| Compound | Space group | Case | Method | Result |
|---|---|---|---|---|
| FeCu3Si4 (iron copper silicide) | P4/mmm | (104) slab | ML-RPBE | RPBE adsorption energy of N 0.03 eV |
| Sr2CdWO6 (strontium cadmium tungsten oxide) | Cc | (101) slab | ML-r2SCAN meta-GGA | r²SCAN adsorption energy of H -0.42 eV |